These calculated values have been blurred a little, so none is exact

{"formula": "alpha-quartz silica", "sg": "P3_221", "case": "complex of Sn substituting for Si and a Li interstitial", "xc": "approximate HSE06", "binding energy (positive if they attract) (Fermi level at mid-gap) [eV]": 0.18}
{"formula": "beta-gallium oxide", "case": "complex of N substituting for O and a missing Ga atom", "xc": "approximate HSE06", "remark": "N_O–v_Ga(+1) can rearrange into a lower defect; N_O–v_Ga can rearrange into a lower defect", "transition level above valence band (+3/+1) [eV]": 2.11}
{"formula": "monoclinic hafnium oxide", "sg": "P2_1/c", "case": "oxygen divacancy", "xc": "approximate HSE06", "binding energy (positive if they attract) (v_O(0) + v_O(+1) → v_O–v_O(+1)) [eV]": 0.39}
{"formula": "diamond cubic Si", "sg": "Fd-3m", "case": "Bi on Si's site next to Pt on Si's site", "xc": "approximate HSE06", "remark": "at or just beyond a band edge in HSE06", "transition level above valence band (+2/+1) [eV]": -0.33}
{"formula": "GaN (gallium nitride)", "case": "complex of B substituting for Ga and C substituting for N", "xc": "approximate HSE06", "remark": "B_Ga–C_N(+4) has rearranged away from the named sites; the host may rearrange around C_N(+3)", "binding energy (positive if they attract) (B_Ga(+1) + C_N(+3) → B_Ga–C_N(+4)) [eV]": 1.71}
{"formula": "sapphire (alumina)", "case": "complex of La substituting for Al and a missing O atom", "xc": "approximate HSE06", "transition level above valence band (0/-1) [eV]": 6.6}
{"formula": "hexagonal lanthanum oxide", "case": "complex of Al substituting for La and Sr substituting for La", "xc": "approximate HSE06", "remark": "the host may rearrange around Al_La–Sr_La(+1); the host may rearrange around Sr_La(+1)", "binding energy (positive if they attract) (Fermi level at the host's own trapped hole's level) [eV]": 0.65}
{"formula": "InP (indium phosphide)", "case": "complex of N substituting for P and O substituting for P", "xc": "approximate HSE06", "binding energy (positive if they attract) (N_P(0) + O_P(0) + e⁻ → N_P–O_P(-1)) [eV]": 0.45}
{"formula": "4H-silicon carbide", "case": "O interstitial migration, q=0", "xc": "approximate r2SCAN", "migration barrier (within the (0 0 1) plane) [eV]": 2.54}
{"formula": "ordered Hf0.5Zr0.5O2", "sg": "Pc", "case": "complex of Al substituting for Hf and C substituting for O, an ordered alloy", "xc": "approximate HSE06", "transition level above valence band (+3/0) [eV]": 3.37}
{"formula": "c-indium oxide", "case": "complex of Si substituting for In and Ti substituting for In", "xc": "approximate HSE06", "transition level above valence band (+3/+2) [eV]": 0.29}